Predictions of a model fitted to DFT (not first-principles results):

According to ML-DFT-r2SCAN, ZrPtY2O6 (P1) has a minimum lattice contribution to the thermal conductivity of 1.13 W/(m K).
At the ML-r2SCAN+rVV10 level, C12H7Cl2NO6 (Pc) shows a ΔE(VB1–VB2) of 0.003 eV.